{"compound": "AgSnO(NO4)", "space_group": "C2/c", "method": "ML-r2SCAN meta-GGA", "frequency of the uppermost LO branch as q → 0 [cm⁻¹]": 1382}
{"compound": "Na₂SiO₃", "space_group": "P4₂/ncm, #138", "method": "ML-r2SCAN meta-GGA", "frequency of the uppermost LO branch as q → 0 [cm⁻¹]": 1113}
{"compound": "Mg₈B₅N₁₀Br", "space_group": "Imma, #74", "method": "ML-r2SCAN meta-GGA", "frequency of the uppermost LO branch as q → 0 [cm⁻¹]": 1897}
{"compound": "Au₃Pd₂BiSe₂F₂₄", "space_group": "C2, #5", "method": "ML-r2SCAN meta-GGA", "frequency of the uppermost LO branch as q → 0 [cm⁻¹]": 693}
{"compound": "TcV₂Mn₂SrO₁₁", "space_group": "Pc, #7", "method": "ML-r²SCAN+U", "frequency of the uppermost LO branch as q → 0 [cm⁻¹]": 906}
{"compound": "Sr₃Cs₅F₁₁", "space_group": "P4̄2₁m, #113", "method": "ML-r2SCAN meta-GGA", "frequency of the uppermost LO branch as q → 0 [cm⁻¹]": 399}
{"compound": "HfCu₂I₆", "space_group": "C2/m, #12", "method": "ML-r2SCAN meta-GGA", "frequency of the uppermost LO branch as q → 0 [cm⁻¹]": 184}
{"compound": "half-Heusler RuZrTe", "method": "ML-r2SCAN meta-GGA", "frequency of the uppermost LO branch as q → 0 [cm⁻¹]": 258}
{"compound": "VPaAgS₄", "space_group": "Imma, #74", "method": "ML-r2SCAN meta-GGA", "frequency of the uppermost LO branch as q → 0 [cm⁻¹]": 355}
{"compound": "Cd₂VSbO₆", "space_group": "R3, #146", "method": "ML-r²SCAN+U", "frequency of the uppermost LO branch as q → 0 [cm⁻¹]": 686}
{"compound": "SnGaBaH", "space_group": "P3m1, #156", "method": "ML-r2SCAN meta-GGA", "frequency of the uppermost LO branch as q → 0 [cm⁻¹]": 1223}
{"compound": "Ga₂Rb₄O₅", "space_group": "P2₁/c, #14", "method": "ML-r²SCAN+U", "frequency of the uppermost LO branch as q → 0 [cm⁻¹]": 726}
{"compound": "Ag₂BaSiS₄", "space_group": "I222, #23", "method": "ML-r2SCAN meta-GGA", "frequency of the uppermost LO branch as q → 0 [cm⁻¹]": 532}
{"compound": "Rh₂V₃Ta₃Mg₄O₁₈", "space_group": "P1̄, #2", "method": "ML-r²SCAN+U", "frequency of the uppermost LO branch as q → 0 [cm⁻¹]": 794}
{"compound": "B2Se3", "space_group": "I41/amd", "method": "ML-r2SCAN meta-GGA", "frequency of the uppermost LO branch as q → 0 [cm⁻¹]": 748}
{"compound": "MnCs₄Br₆", "space_group": "R3̄c, #167", "method": "ML-r²SCAN+U+rVV10", "frequency of the uppermost LO branch as q → 0 [cm⁻¹]": 170}
{"compound": "Ge₆H₁₂N₂S₂", "space_group": "P2₁/c, #14", "method": "ML-r²SCAN+rVV10", "frequency of the uppermost LO branch as q → 0 [cm⁻¹]": 2853}
{"compound": "Mo₂CoMn₂F₁₃", "space_group": "C2/m, #12", "method": "ML-r²SCAN+U", "frequency of the uppermost LO branch as q → 0 [cm⁻¹]": 613}
{"compound": "Ag₂Ga₃In₃Na₄Te₁₂", "space_group": "Pm, #6", "method": "ML-r²SCAN+rVV10", "frequency of the uppermost LO branch as q → 0 [cm⁻¹]": 233}
{"compound": "Ag₂SrSiSe₄", "space_group": "I222, #23", "method": "ML-r2SCAN meta-GGA", "frequency of the uppermost LO branch as q → 0 [cm⁻¹]": 431}
{"compound": "ZrLu₂O₅", "space_group": "I4̄m2, #119", "method": "ML-r2SCAN meta-GGA", "frequency of the uppermost LO branch as q → 0 [cm⁻¹]": 753}
{"compound": "RbPO₃", "space_group": "P1̄, #2", "method": "ML-r2SCAN meta-GGA", "frequency of the uppermost LO branch as q → 0 [cm⁻¹]": 1298}
{"compound": "NaNpO2(HfO3)", "space_group": "Pmn21", "method": "ML-r2SCAN meta-GGA", "frequency of the uppermost LO branch as q → 0 [cm⁻¹]": 828}
{"compound": "ThSeO₆H₂", "space_group": "Pnma, #62", "method": "ML-r2SCAN meta-GGA", "frequency of the uppermost LO branch as q → 0 [cm⁻¹]": 3778}